Neural-network predictions for possibly hypothetical materials (not first-principles results)

With ML-r²SCAN+rVV10 with HSE06 band edges, we obtain for tetragonal BaWO$_4$(001) contacted by rock-salt NbN(100) (remark: this method failed a lab check) a Schottky barrier Φ$_n$ of 0.94 eV.
With ML-r²SCAN with HSE06 band edges, we obtain for Y vacancy in Li4YZnAsP6 [P-1] (in the growth that favours it most) (remark: further charges may be stable) a defect formation energy E^f for a mid-gap Fermi level of 2.55 eV.
With ML-r2SCAN, we obtain for TaB2 on Cd2SeTe(001) a specific interfacial energy of 1.11 J m-2.
Calculations on orthorhombic CaCl$_2$(110) deposited on TiSi$_2$(001) [Fddd] with ML-r²SCAN+rVV10 (remark: this method failed a lab check) yield a work per unit area to separate the interface into two free surfaces of 0.60 J m-2.
With ML-r2SCAN, we obtain for the rhombohedral Na$_5$PI$_2$ (11$\bar{2}$0) surface [#166] a γ$_{surf}$ of 0.27 J m-2.
With ML-HSE06 on a learned potential's paths, we obtain for La migration by the vacancy mechanism in La4Lu3Sc3Ti4O23 [R3m] (charge: 3, path: the easiest) a diffusion barrier of 2.77 eV.
Calculations on triclinic YUF$_6$ [#1] with ML-r²SCAN+U yield a bulk modulus B of 48.0 GPa.
With ML-r²SCAN+rVV10, we obtain for amorphous zinc tin indium gallium oxide (Sn/(Zn+Sn+In+Ga) = 0.18, In/(Zn+Sn+In+Ga) = 0.13, Ga/(Zn+Sn+In+Ga) = 0.06) (remark: a learned potential made the glass) a formation energy per atom of -1.67 eV per atom.